# Neural-network predictions

ML-r2SCAN+rVV10 with HSE06 band edges run on Zr3Sn2Se8 [C2/m], interstitial H, in the growth that favours it most (remark: further charges may be stable) finished: formation energy with the Fermi level at midgap = 1.12 eV
an ML model of the study of a defect (r2SCAN, against HSE06's band edges, with one trapped carrier's self-interaction removed) run on TaLuO4 [P2/c], scandium in an interstitial position (remark: further charges may be stable) finished: E_form (mid-gap Fermi level, growth conditions favoring the defect) = 1.07 eV
ML-r2SCAN with HSE06 band edges run on Lu2OSe2 [P21/c], O on Se's site, in the growth that favours it most (remark: further charges may be stable) finished: formation energy with the Fermi level at midgap = 1.51 eV
ML-r2SCAN+rVV10 with HSE06 band edges run on Cd7ZnSe8 [F-43m], interstitial Cd, in the growth that favours it most (remark: further charges may be stable) finished: formation energy with the Fermi level at midgap = 0.49 eV
ML-r2SCAN with HSE06 band edges run on InTa2Ir3Ga3 [Cc], interstitial H, in the growth that favours it most (remark: further charges may be stable) finished: formation energy with the Fermi level at midgap = 1.01 eV
an ML model of the study of a defect (r2SCAN, against HSE06's band edges) run on Mn8Al3Cu4PO16 [Pnma], interstitial Mg (remark: further charges may be stable) finished: E_form (mid-gap Fermi level, growth conditions favoring the defect) = 4.28 eV
ML-r2SCAN with HSE06 band edges run on Ba2MgSnTe [Cmc21], Te vacancy, in the growth that favours it most (remark: further charges may be stable) finished: formation energy with the Fermi level at midgap = 0.87 eV
ML-r2SCAN with HSE06 band edges run on SnMg3O5 [Cmcm], interstitial magnesium, at the allowed chemical potentials that minimize its formation energy (remark: further charges may be stable) finished: formation energy with the Fermi level at midgap = 2.02 eV